Surrogate-model predictions

| crystal | space group | case | method | remark | result |
|---|---|---|---|---|---|
| monoclinic ZrO2 | - | single Zr interstitial as a nearest neighbour of Ge on the Zr sublattice | ML-estimated HSE06 | shallow levels aren't counted | +2/0 charge-state transition energy above the VBM 3.68 eV |
| α-Al2O3 | - | C at an interstitial site adjacent to Zn on the Al sublattice | ML-predicted HSE06 | shallow levels aren't counted | thermodynamic charge transition level (-1/-2) from the valence band 5.61 eV |
| o-HfO2 | Pca21 | La atom occupying a Hf site paired with Mo substituting for Hf | ML-HSE06 | shallow levels aren't counted | transition level for +2/+1 relative to the VBM 0.43 eV |
| C | Fd-3m | Au_C-S_C complex | surrogate HSE06 | shallow levels aren't counted | transition level above valence band (-1/-2) 4.83 eV |
| 4H-SiC | - | C monovacancy immediately neighbouring K at an interstitial site | ML-HSE06 | shallow levels aren't counted | (+3/+2) level measured from the valence band maximum 0.84 eV |
| zinc-blende GaAs | - | K_Ga-Mg_Ga complex | ML-predicted HSE06 | shallow levels aren't counted | -2/-3 level, VBM-referenced 0.94 eV |
| bixbyite In2O3 | - | complex of a W_In substitution and a Mn_i interstitial | ML-HSE06 | shallow levels aren't counted | ε(+3/+2) referenced to the valence band edge 2.2 eV |
| low quartz (SiO2) | - | complex of a Ge_Si substitution and a Fe atom at an interstitial site | surrogate HSE06 | shallow levels aren't counted | location of ε(+2/+1) above the valence band edge 1.38 eV |
| bulk hexagonal BN | - | substitutional Zn on the B sublattice beside O substituting for N | estimated HSE06 | shallow levels aren't counted | position of the +1/0 level above the VBM 0.38 eV |
| bulk 2H-WS2 | - | one Li atom in an interstitial position next to a single Na atom replacing W | ML-predicted HSE06 | shallow levels aren't counted | transition level above valence band (-1/-2) 0.48 eV |
| silicon | - | extra, interstitial H atom next to a Ni_i interstitial | ML-estimated HSE06 | shallow levels aren't counted | position of the +1/-1 level above the VBM 0.63 eV |
| zincite (ZnO) | - | nearest-neighbor pair of a Zn_i interstitial and a vacant O site | ML-HSE06 | shallow levels aren't counted | +4/+2 charge-state transition energy above the VBM 0.42 eV |
| rutile SnO2 | - | Mg on Sn's site next to S on O's site | ML-HSE06 | shallow levels aren't counted | E(+2/0) − E_VBM 1.79 eV |
| beta-Si3N4 | P63/m | Nb on the Si sublattice immediately neighbouring Si at a site normally held by N | surrogate HSE06 | shallow levels aren't counted | ε(+3/+2) above the valence band maximum 0.95 eV |
| InGaZnO4 | P2/m | Al on Zn's site next to K on In's site, an ordered alloy | ML-estimated HSE06 | shallow levels aren't counted | +2/+1 ionization level above the VBM 0.03 eV |
| cubic Y2O3 | Ia-3 | S at a site normally held by O in the first coordination shell of interstitial O | estimated HSE06 | shallow levels aren't counted | transition level for 0/-2 relative to the VBM 3.03 eV |